Estimates for ideal, clean interfaces

Sn(100) in contact with Ti-terminated Ti2SnC(0001) (211 MAX structure) / estimated r²SCAN+rVV10 (remark: this method has passed no lab check, and failed one on pairs that react) / work of separation (WoS) 3.44 J/m^2
P63/mmc NiAs(10-10) on Pbcn V2C(010) / estimated r²SCAN+rVV10 / work of interfacial separation 2.88 J/m^2
Pt(100) on ScTe(10-10) / estimated r²SCAN+rVV10 / work of interfacial separation 2.65 J/m^2
Pd(111) on NdCd(110) / estimated r²SCAN+rVV10 / work of interfacial separation 3.75 J/m^2